Calculated results with some random noise added

Q: What does approximate HSE06 give for fluorine at the carbon position complexed with an interstitial oxygen atom (F_C–Oᵢ) in 4H-carborundum?
A: The binding energy (positive if they attract) (F_C(+1) + O_i(0) → F_C–O_i(+1)) is 4.97 eV.

Task: estimate the approximate HSE06 result for gallium at the silicon position complexed with tin at the silicon position (Ga_Si–Sn_Si) in low quartz (silicon(IV) oxide).
Answer: binding energy (positive if they attract) (Fermi level at mid-gap) -0.14 eV

Task: estimate the approximate HSE06 result for a vacancy of O next to a vacancy of O in rutile GeO2 (P42/mnm).
Answer: transition level above valence band (+2/+1) 3.16 eV

Task: estimate the approximate HSE06 result for boron at the gallium position (B_Ga) in wurtzite gallium mononitride (P6₃mc).
Answer: transition level above valence band (+1/0) 0.07 eV

Q: What does approximate r2SCAN give for Liᵢ migration in magnesium monoxide (Fm-3m) (rock-salt, q = +1)?
A: The migration barrier (in all three dimensions) is 1.52 eV.

Q: What does approximate HSE06 give for Ca on Hf's site next to Ti on Hf's site in monoclinic HfO2 (P21/c) (remark: the host may rearrange around Ca_Hf–Ti_Hf(0); the host may rearrange around Ca_Hf(0))?
A: The binding energy (positive if they attract) (between neutral defects) is 0.17 eV.

Task: estimate the approximate HSE06 result for carbon at the nitrogen position complexed with germanium at the aluminum position (C_N–Ge_Al) in wurtzite aluminium nitride (P6₃mc).
Answer: binding energy (positive if they attract) (C_N(-1) + Ge_Al(+1) → C_N–Ge_Al(0)) 1.34 eV

Q: What does approximate HSE06 give for carbon at the oxygen position complexed with fluorine at the oxygen position (C_O–F_O) in beta-gallium sesquioxide (C2/m)?
A: The binding energy (positive if they attract) (between neutral defects) is 1.6 eV.

Q: What does approximate HSE06 give for carbon at the boron position complexed with silicon at the boron position (C_B–Si_B) in h-boron nitride (P6₃/mmc)?
A: The binding energy (positive if they attract) (C_B(0) + Si_B(0) → C_B–Si_B(0)) is 1.04 eV.

Task: estimate the approximate HSE06 result for N on Si's site next to interstitial O in diamond cubic Si (Fd-3m).
Answer: binding energy (positive if they attract) (N_Si(0) + O_i(0) → N_Si–O_i(0)) 1.13 eV

Task: estimate the approximate HSE06 result for niobium at the tin position complexed with an oxygen monovacancy (Nb_Sn–V_O) in rutile tin(IV) oxide (P4₂/mnm).
Answer: binding energy (positive if they attract) (Nb_Sn(+1) + v_O(0) → Nb_Sn–v_O(+1)) -0.21 eV

Task: estimate the approximate HSE06 result for Br migration by the interstitial mechanism in SiGe (F-43m) (ordered zinc-blende, charge +1) (remark: At the highest saddle the closed shell isn't the lowest electronic state).
Answer: migration barrier (in all three dimensions) 1.94 eV

Q: What does approximate HSE06 give for nitrogen at the oxygen position complexed with an indium monovacancy (N_O–V_In) in indium gallium zinc oxide (P2/m) (atomically ordered alloy) (remark: the host may rearrange around v_In(0))?
A: The binding energy (positive if they attract) (between neutral defects) is 3.32 eV.

Q: What does approximate r2SCAN give for Hfᵢ migration in lanthanum sesquioxide (P-3m1) (hexagonal, q = +4)?
A: The migration barrier (within the (0 0 1) plane) is 1 eV.

Task: estimate the approximate HSE06 result for Geᵢ migration in red copper oxide (Pn-3m) (cuprite, q = +2).
Answer: migration barrier (in all three dimensions) 0.36 eV

Task: estimate the approximate HSE06 result for an interstitial hydrogen atom complexed with an interstitial hydrogen atom (Hᵢ–Hᵢ) in zinc-blende aluminium arsenide.
Answer: binding energy (positive if they attract) (H_i(-1) + H_i(+1) → H_i–H_i(0)) 1.72 eV